Learned estimates of DFT results:

formula, theory, hole barrier from InS into La₂O₃ [eV]
Pnnm InS(010)/P-3m1 La₂O₃(0001) heterostructure, ML-r2SCAN+rVV10 with HSE06 band edges, 1.20